A fitted model's guesses for materials that may not exist (not calculations):

ML-DFT-r2SCAN run on Ir6HfY in P4/mmm finished: DOS at E_F with SOC = 0.93 per eV per atom
ML-DFT-r2SCAN run on Y2Pt5Si2 in P4/mmm finished: DOS at E_F with SOC = 0.326 per eV per atom
ML-DFT-r2SCAN run on Ga5Ir2Ba5 in C2/m finished: DOS at E_F with SOC = 0.65 per eV per atom
ML-DFT-r2SCAN run on Sn2Ag3Mg4Sr3 in P222_1 finished: DOS at E_F with SOC = 0.398 per eV per atom
ML-DFT-r2SCAN run on Os2Ni3AgO9 in P6_3/mmc finished: DOS at E_F with SOC = 0.307 per eV per atom
ML-DFT-r2SCAN run on Al2Co2Ru5Pt5 in Fm-3m finished: DOS at E_F with SOC = 0.69 per eV per atom
ML-DFT-r2SCAN run on Pt6Ag3Ga18Ti6MgO2 in I4/mmm finished: DOS at E_F with SOC = 0.316 per eV per atom
ML-DFT-r2SCAN run on PtIrCoCa in Pmmm finished: DOS at E_F with SOC = 0.539 per eV per atom